Properties predicted by machine learning for known or invented materials (not calculations).

Calculations on Zn3Ag2Sn6Pd4Rh3 in P2/c with ML-r2SCAN meta-GGA yield an elastic constant (C44) of 37.2 GPa.

Calculations on FeMg4W5 in #123 with ML-r2SCAN meta-GGA yield a reflectance (633 nm) of 57.4 %.

Calculations on the Fe(110)/B-terminated Ta2B(001) interface with ML-r2SCAN+rVV10 (remark: this method failed a lab check) yield a contact angle of 42 degrees.

With ML-r2SCAN meta-GGA, we obtain for PtIn6Ge2 in #189 an interband ε2 (0.75 eV) of 96.

With ML-r2SCAN meta-GGA, we obtain for Ca3AgHf3F20 in #176 a hole density of states mass of 6.0 m_e.

With ML-r2SCAN meta-GGA, we obtain for K7Te2Br3 in #36 a Young's modulus of 15.6 GPa.

With ML-r2SCAN+rVV10, we obtain for Li2YPuTe4 in #10 an electron density of states mass of 9.6 m_e.

Calculations on NiIrPtRh in P42/mmc with ML-r2SCAN meta-GGA yield a Debye temperature of 402 K.

Calculations on Y5Mg4Nb in #123 with ML-r2SCAN meta-GGA yield an interband ε2 (1.5 eV) of 20.1.

With ML-r2SCAN meta-GGA, we obtain for PrCoSi in #129 a width of hyperbolic range of 0.000 eV.

With ML-r2SCAN+U, we obtain for SnMoH3F3 in C2/m a Debye temperature of the mean phonon frequency of 1167 K.

Calculations on Fe3Sb2 in #43 with ML-r2SCAN meta-GGA yield a log moment slope with log volume of 0.75.

With ML-r2SCAN meta-GGA, we obtain for Sr2Al7Ge in #123 an interband ε2 (3 eV) of 20.3.

Calculations on ZnPtSeO6 in #163 with ML-HSE06 hybrid DFT yield a birefringence of 0.441.

With ML-r2SCAN meta-GGA, we obtain for Ba8Sc6La in #148 a transverse sound speed of 1.48 km/s.

Calculations on a neutral silicon vacancy defect (v_{Si}) in Sc5Si3 in #193 (Si-rich) with ML-r2SCAN meta-GGA yield a unrelaxed formation energy of 3.58 eV.

Calculations on P32H32N2O4S4 in #2 with ML-r2SCAN + spin-orbit coupling yield a conduction spin splitting of 0.0 meV.

Calculations on strontium-site terbium (Tb_{Sr}) in Ca4SrO5 in #87 with ML-r2SCAN with HSE06 band edges (remark: further charges may be stable; 4f levels left out) yield a transition level below conduction band (+1/0) of 0.01 eV.

Calculations on IF5 in Cmc21 with ML-r2SCAN+rVV10 yield a distance to the next valence band of 0.066 eV.

With ML-r2SCAN+rVV10 shifted to the HSE06 gap, we obtain for C40H24Y2Ni2O10 in #2 an onset of direct absorption at 1 per μm of 2.97 eV.

With ML-r2SCAN meta-GGA, we obtain for Y4Tm4V2Fe3Co3 in #99 a wavelength (dip in reflectance) of 516 nm.

Calculations on Y3Al2Ag4Sn2W4 in Amm2 with ML-r2SCAN meta-GGA yield a transverse sound speed of 2.33 km/s.

Calculations on Li3SrMgS3 in #160 with ML-r2SCAN meta-GGA yield a density of 2.42 g/cm³.

Calculations on Sr4FeO6 in #167 with ML-r2SCAN meta-GGA yield a Debye temperature of the mean phonon frequency of 508 K.